formula  symmetry  theory  static permittivity
Na$_{2}$FeCoSi$_{4}$O$_{12}$  #8  ML-r²SCAN+U, with HSE06's ε∞  7.7
In2Hf2O7  Fd-3m  ML-DFT-r2SCAN  52.7
LuMg$_{2}$Ga$_{4}$BO$_{11}$  #8  ML-DFT-r2SCAN  11.5
AgFeAs$_{2}$O$_{7}$  #5  ML-r²SCAN+U and HSE06  12.6
SrAlIrTe6  P1  ML-r²SCAN and HSE06  21.2
Zn$_{2}$FeF$_{6}$  #12  ML-r²SCAN+U+rVV10 and HSE06  7.3
Rb$_{2}$LiNbS$_{4}$  #70  ML-r²SCAN and r²SCAN+rVV10  6.7
SrMg(WO$_{4}$)$_{2}$  #148  ML-DFT-r2SCAN  10.1